Estimates, from a fitted model

For each compound: ML-estimated band gap [eV]; ML-estimated bulk modulus K [GPa]; ML-estimated static relative permittivity
RbPb₅S₆, 1.4 30 55
Te₂In₀.₆₆Ga₀.₃₄Cu [I4̄2d], 1.1 45 12.1
NiO₀.₉₃F₀.₀₇, 3.8 190 11.4
La3SiAg3Se8, 1.9 57 15.7
AlYTe₃ [Pnma], 1.4 28 12.9
La3PrN2O3, 2.0 110 37.4
Li₂EuAsS₄, 2.0 41 13.4
Sr₂InSbO₅ [Cmc2₁], 3.4 90 14.9
Ga₀.₇In₀.₃As₀.₁₁₃Sb₀.₈₈₇, 0.49 56 16.3
CoTeP [Pbca], 0.33 130 26.1
triberyllium diphosphide (Be₃P₂), 1.6 100 11.1
Cs₂PbBr₆, 2.3 11 8.3
Ca₃LiCo₂O₆, 1.7 120 13.7
KP(ClO₃)₄, 6.5 15 5.4
CsHo5Se8, 1.7 45 14.2
K₂Ca(TeO₃)₂, 4.1 33 8.7
Li₁₀Zn₄Ge₄S₁₇, 3.2 46 7.5
Ag0.94Ba0.06AlO2 [R-3m], 3.4 170 11.0
Ba₃FeTa₁.₇Nb₀.₃O₉, 2.0 150 31.7
NaAgI₂O₄ [F222], 2.4 37 8.6
K₃Tb₃Si₇Se₂₀, 2.4 25 11.0
EuAgPSe₄, 2.0 33 11.7
InAs₀.₇₈P₀.₂₂, 0.57 60 14.7
Rb₅GeAs₃ [Pnma], 1.0 18 10.9